Neural-network predictions (not calculations).

SrZr0.5Ti0.5O3/Ba0.5Pb0.5Sn0.25Ti0.75O3 on KTaO3(001)
functional: an ML model of a dielectric-dependent hybrid with spin–orbit coupling
remark: this method failed a lab check
valence band offset ΔE_v (positive if lower in Ba₀.₅Pb₀.₅Sn₀.₂₅Ti₀.₇₅O₃): -0.84 eV

tetragonal cobalt(II) tantalate in No. 136, Ta self-interstitial
functional: ML-HSE06
remark: further charges may be stable
acceptor ionization energy (0/−): 3.55 eV

monoclinic Ag₂HgGeSe₂S₂ in No. 7
functional: ML-r2SCAN
B_0: 48.3 GPa

orthorhombic NaTaPBr₉(011) slab in No. 20
functional: ML-r2SCAN
E_surf: 0.03 J m-2

orthorhombic tripotassium orthovanadate in No. 44
functional: ML-HSE06
high-frequency dielectric constant: 2.48

hexagonal Zr₅Fe₁₉P₁₂ in No. 189
functional: ML-r2SCAN
plasma energy ħω_p: 1.09 eV

PbRu3 in P-6m2
functional: ML-r2SCAN
resistivity ρ at 300 K: 23.3 uOhm cm

tetragonal NbCuGa₂(110) slab in No. 139
functional: ML-r2SCAN
work function Φ: 4.27 eV

(SiO₂)₀.₈₈₃(Y₂O₃)₀.₀₇₈(Ta₂O₅)₀.₀₃₉ glass
functional: ML-r2SCAN
remark: a learned potential made the glass
predicted band gap E_g including band-tail states: 4.43 eV

monoclinic Ca₄Cu₃S₈ in No. 12
functional: ML-r2SCAN
B_0: 58 GPa

tetragonal LaPd₂Au(110) slab in No. 123
functional: ML-r2SCAN
work function Φ: 3.46 eV

Ga₀.₈₇₅In₀.₁₂₅Sb/In₀.₃₇₅Al₀.₂₅Ga₀.₃₇₅As heterojunction, pseudomorphic on GaAs(001)
functional: ML-HSE06 with spin–orbit coupling
remark: this method failed a lab check
conduction band offset ΔE_c (positive if lower in In₀.₁₂₅Ga₀.₈₇₅Sb): -0.14 eV

Cd2ZnSe3 in Imm2, Li on Cd's site
functional: ML-HSE06
remark: further charges may be stable
(+/0) thermodynamic transition level above the valence band edge: 0.01 eV

orthorhombic NiGe(001) contact to rhombohedral MgCN₂(112̄0)
functional: ML-r2SCAN+rVV10 with HSE06 band edges
remark: this method failed a lab check
φ_Bn: 2.46 eV

LaInO₃(100)–Sn(100) interface
functional: ML-r2SCAN+rVV10 with HSE06 band edges
φ_Bn: 1.22 eV

Ga₃₄Sr₃₀Se₃₆ glass
functional: ML-r2SCAN+rVV10
remark: a learned potential made the glass
formation energy: -1.08 eV/atom

trigonal ZnSc₂S₄ in No. 164
functional: ML-HSE06
predicted band-gap energy: 2.16 eV

monoclinic In₇Cr₉S₂₄ in No. 8
functional: ML-r2SCAN+rVV10
shear elastic modulus: 31.5 GPa

monoclinic AuAsO₄ in No. 15, substitutional Nd impurity at the Au site
functional: ML-r2SCAN with HSE06 band edges
remark: further charges may be stable; 4f levels left out
(+/0) thermodynamic transition level above the valence band edge: 0.71 eV

tetragonal RhIrPt in No. 129
functional: ML-r2SCAN
B_0: 307 GPa

amorphous SiO2/HfO2 with an oxide layer of Rb
functional: ML-r2SCAN
remark: a learned potential made the glass; this method failed a lab check; the HfO2 is largely crystalline
ΔV_T: -2.192 V

Mg2SnSiP4 in I-4
functional: ML-r2SCAN, quasi-harmonic to first order
direction-averaged linear expansion coefficient α_L(300 K) computed with the r2SCAN functional: 4.4 10⁻⁶/K

InP₃/InAs(100) interface
functional: ML-r2SCAN
specific interfacial energy: 0.77 J m-2

triclinic NiAl₃V₄O₁₆ in No. 1
functional: ML-r2SCAN+U
hole mass: 6.9 mₑ